non-crystalline Ga₀.₄Se₀.₂₉Nb₀.₂₃Ag₀.₀₈ by ML-r²SCAN+rVV10 (remark: a learned potential made the glass) -> density 6.39 g/cm³
non-crystalline Sc₀.₄₃Hf₀.₃₇La₀.₂O₁.₆₉ by ML-r2SCAN (remark: a learned potential made the glass) -> static dielectric constant 21.3
SrGaGe (Pnma) by ML-r²SCAN+rVV10 -> predicted band gap 0.00 eV
SnSiSe2 (Pmc21), Sn and Si on each other's sites, charge: 0 by ML-r2SCAN -> energy to exchange two nearby atoms 0.68 eV
In (101) bonded to TiSi-terminated Mn5Si3-structured Ti₅Si₃ (0001) by ML-r²SCAN+rVV10 (remark: this method failed a lab check) -> work of separation 1.92 J/m²
BaPb₂O₂S (R3m) by ML-r²SCAN+rVV10 -> formation energy -1.65 eV per atom
a-BPrO₃/GaN by ML-r²SCAN with hybrid band edges (remark: a learned potential made the glass; this method failed a lab check; 4f levels left out) -> electron barrier 2.53 eV
SiO₂/HfO₂ (amorphous, oxide dipole layer with Nd/P = 75/25) by ML-r2SCAN (remark: a learned potential made the glass; this method failed a lab check; the HfO2 is largely crystalline) -> threshold shift -0.491 V
Mn2Zn5 (C2/m), neutral Zn vacancy, Zn-rich by ML-r2SCAN -> formation energy 0.79 eV
SiGe (110)/ErSb interface by ML-r2SCAN -> interface energy 0.93 J/m²
non-crystalline In₀.₆₃W₀.₂₅Si₀.₁₂O₁.₉₄ by ML-r²SCAN+rVV10 (remark: a learned potential made the glass) -> Young's modulus 80 GPa
GaAs (001)/Li interface by ML-r2SCAN -> interface energy -2.67 J/m²